Estimated by a model fitted to DFT

* α-quartz SiO2, nearest-neighbor pair of a Na atom at an interstitial site and Cd replacing a Si atom: surrogate HSE06 (remark: shallow levels aren't counted) ε(0/-1) − E_V 1.88 eV